Surrogate-model predictions

formula; symmetry; system; functional; migration barrier [eV]
CdTe; F-43m; Sn migration by the vacancy mechanism, zinc-blende, on Cd's site, paired with a vacancy of Cd, charge -2; ML-estimated DFT-r2SCAN; 1.4
cubic Ge (germanium); Fd-3m, no. 227; chlorine–vacancy pair moving on the germanium sublattice, diamond-cubic, charge state -1; ML-predicted DFT-r2SCAN; 1.38
orthorhombic HfO2 (hafnia); Pca2_1, no. 29; interstitial ruthenium (Ru_i) diffusion, polar orthorhombic, charge state +1; ML-DFT-r2SCAN; 2.44
cubic SiC (silicon carbide); F-43m, no. 216; zinc–vacancy pair moving on the silicon sublattice, 3C, charge state +2; ML-predicted DFT-r2SCAN; 4.72